Surrogate-model predictions for known or invented materials (not calculations)

Crystal; Symmetry; Case; Functional; Remark; Result
NaSr2Ge3O8(OH); P-1, #2; -; ML-DFT-r2SCAN; -; shear modulus G 33.5 GPa
(SnO2)0.735(ZnO)0.184(Ga2O3)0.081 glass; -; -; ML-r2SCAN+rVV10; a learned potential made the glass; elastic modulus 125 GPa
SbBiS3 (100); Ama2, #40; from the bulk band edges; ML-DFT-HSE06; -; VBM depth below vacuum 5.84 eV
KCa2CrCN4 (001); P-1, #2; from the bulk band edges; ML-DFT-HSE06; -; VBM depth below vacuum 2.09 eV